Machine-learning estimates, not calculations

Fm-3m MgS(100)/Fm-3m KBr(110) by ML-estimated r²SCAN+rVV10 → work of separation 0.26 J/m²
Fm-3m Ac(111)/Fd-3m Ge(111) by ML-estimated r²SCAN+rVV10 (remark: this method failed a lab check: work of separation) → work of separation 2.7 J/m²
Im-3m W(100)/I4/mmm Gd2BiO2(001) by ML-estimated r²SCAN+rVV10 → work of separation 3.03 J/m²
Cmc2_1 BaZnF4(010)/P4_2/mnm MnO2(100) by ML-estimated r²SCAN+rVV10 → work of separation 0.91 J/m²
film of Pt(001) on YAlO3(010) by ML-estimated r²SCAN+rVV10 (remark: this method failed a lab check: a work of adhesion's change between two substrates) → work of separation 2.41 J/m²
P6_3/mmc Lu(0001)/Pm-3m NdB6(111) by ML-estimated r²SCAN+rVV10 → work of separation 2.86 J/m²
Pnnm OsP2(101)/Pnma LaYO3(001) by ML-estimated r²SCAN+rVV10 → work of separation 1.73 J/m²
Pmmn Cu3Ge(001)/P-6m2 WN(10-10) by ML-estimated r²SCAN+rVV10 → work of separation 1.27 J/m²
Fm-3m Co2MnGe(100)/Pm-3n Cr3Si(100) by ML-estimated r²SCAN+rVV10 → work of separation 4.9 J/m²
Im-3m Fe(110)/I4/mcm Mo2B(001) by ML-estimated r²SCAN+rVV10 → work of separation 5.16 J/m²
P6_3/m Ti3Se4(10-10)/R3m InSe(0001) by ML-estimated r²SCAN+rVV10 (remark: this method failed a lab check: work of separation) → work of separation 0.62 J/m²
Pm-3n V3Sb(100) on P63/m Nb3Se4(11-20) by ML-estimated r²SCAN+rVV10 → work of separation 1.79 J/m²